Predictions of a model fitted to DFT (not calculations):

NaYF4 [P4/nbm] by ML-r²SCAN → electronic permittivity 2.20
Ba3Al6GeTe7S7 [Cmcm] by ML-HSE → electronic permittivity 5.40
K2Na2ZnBi2 [P-1] by ML-r²SCAN → electronic permittivity by r2SCAN 7.90
Be5SeTe4 [I-4m2] by ML-r²SCAN → electronic permittivity by r2SCAN 6.64
LCO [Pna21] by ML-HSE06, on the structure from r²SCAN → electronic permittivity 4.34
AlVAg3BO7 [Cmm2] by ML-r²SCAN → electronic permittivity by r2SCAN 4.73
ZrTi3Sn4O12 [Imm2] by ML-r²SCAN → electronic permittivity 5.95
Na2SiS3 [C2/m] by ML-r²SCAN and r²SCAN+rVV10 → electronic permittivity 3.69
MgFeOSe [Pnma] by ML-HSE → electronic permittivity 5.05
sodium nickel phosphate [Pnma] by ML-HSE06, on the structure from r²SCAN+U → electronic permittivity 2.85
PbP4O9 [P4/n] by ML-HSE → electronic permittivity 3.04
YMgCl4 [P-3m1] by ML-HSE → electronic permittivity 3.47
K2Sr(CO3)2 [R-3m] by ML-r²SCAN → electronic permittivity 2.40
SrCeGe2O7 [C2] by ML-HSE → electronic permittivity 3.45
Na2CoSe2 [Ibam] by ML-r²SCAN and r²SCAN+rVV10 → electronic permittivity 5.15
BiSbS [P213] by ML-HSE → electronic permittivity 16.7